Estimates, from a fitted model

Chapter 3 focuses on Mo2AlC, with an ML-estimated modulus of elasticity of 280 GPa.
We note that HfTaMnNbVC5 has an ML-estimated elastic modulus of 412 GPa.